Estimates, from a fitted model

ML-estimated formation enthalpy [eV/atom]
Si3Nd2Mn3O12, -3.06
AuZn2, -0.21
Ir8W, -0.16
HfNiRbSc3, -0.23
Cd0.97Zn0.2Pb1.8, 0.01
Ni2O4Ti, -2.13
RhS3Yb, -1.28
Cs5Se3, -1.26
B8Ge9Lu15Tb2, -0.80
YF4, -3.77
Ag4I3NO15, -0.22
Ga7Se10, -0.86
Ir3Yb5, -0.64
Pd3Yb5, -0.72
CePd2O6 (C2/c), -1.56
SrCo5O6, -1.55